Values estimated by a neural network for real and hypothetical materials (not first-principles results).

compound & symmetry & case & theory & remark & result \\
\hline
triclinic GaSe$_{2}$ & P1 & As at the Se position & ML-HSE06 hybrid DFT & further charges may be stable & transition level above valence band (0/-1) 0.74 eV \\
NpGe2 & P4332 & - & ML-r2SCAN meta-GGA & without LO-TO splitting & highest zone-center phonon 206 cm⁻¹ \\
SbF5 & P21/m & - & ML-r2SCAN+rVV10 & - & mean linear thermal expansion at 300 K 29.1 ppm/K \\
monoclinic RbLiMoO$_{4}$ & Cc & H in an interstitial position & ML-HSE06 hybrid DFT & further charges may be stable & transition level above valence band (0/-1) 5.15 eV \\